Every entry in this file is a machine-learned estimate of what the listed functional would return, not a calculated or measured result. Some random noise has been added.

Surrogate r2SCAN | an extra Ag atom between lattice sites at the buried interface of Nb2Se-covered Si(001) (remark: an idealized interface) | segregation energy (negative when the best interface site is more stable than a site inside the semiconductor) | about -1.74 eV
For the segregation energy (negative when the best interface site is more stable than a site inside the semiconductor) of an interface between ZrIr2 and Si(001) containing N on a host lattice site (remark: an idealized interface), surrogate r2SCAN yields -2.3 eV.
With the surrogate r2SCAN functional, the minimum segregation energy (interface minus semiconductor interior, at the most favourable site) for an extra Co atom between lattice sites at the interface between amorphous Zr0.7La0.3O1.85 and Si(001) (remark: an idealized interface; a learned potential made the glass) works out to -0.2 eV.
With exchange and correlation described by surrogate r2SCAN, the best-site segregation energy (interface minus semiconductor interior) for the Na_i defect at the interface between Li (bcc) and SiGe(110) (remark: an idealized interface) is -1.2 eV.
